At the ML-r2SCAN with HSE06 band edges level, N incorporated on the O sublattice (N_O) in RhCuO₂ (No. 166) (defect formation energy minimized over growth conditions) (remark: further charges may be stable) shows a formation energy with Fermi level in mid gap of 1.98 eV.
At the ML-r2SCAN with HSE06 band edges level, Ge incorporated on the As sublattice (Ge_As) in As₂P (No. 1) (defect formation energy minimized over growth conditions) (remark: further charges may be stable) shows a formation energy with Fermi level in mid gap of 0.55 eV.